# A fitted model's guesses for known or invented materials

We ran ML-DFT (r2SCAN) on zirconium tungsten molybdate (R3, no. 146) and found that its volume is 16 Å³/atom.
We ran ML-r2SCAN+rVV10 on TiNb4Ni3Te2S10 (Cmcm, no. 63) and found that its absorptive part of the interband relative permittivity at 0.75 eV is 11.